ML estimates for real and hypothetical materials.

According to ML-r2SCAN, Hf5C4N (#71) has an energy of formation of -1.32 eV per atom. According to an ML model of a dielectric-dependent hybrid with spin–orbit coupling, the LaIn0.25Lu0.75O3/CaSnO3 heterojunction on KTaO3(001) (remark: this method failed a lab check) has a hole barrier from the first layer into the second of 1.29 eV. At the ML-r2SCAN with HSE06 band edges level, the Sn_Ge defect in SnCd2GeS4 (#4) (in the growth that favours it most) (remark: further charges may be stable) shows a formation energy with Fermi level in mid gap of 0.02 eV. According to ML-r2SCAN with HSE06's shift, amorphous Sb51Te20S29 (remark: a learned potential made the glass; this method failed a lab check) has a predicted Tauc gap of 0.68 eV.